Predictions of a model fitted to DFT for real and hypothetical materials (not first-principles results).

Ba3Nd4O9 (#155)
functional: ML-r2SCAN0
high-frequency dielectric constant: 3.6